Rough figures, taken from calculations and perturbed at random

We ran approximate r2SCAN on mobile interstitial W in charge state +2 in HfO2 (Pca21) (polar orthorhombic) and found that its migration energy (along [1 0 0]) is 2.39 eV.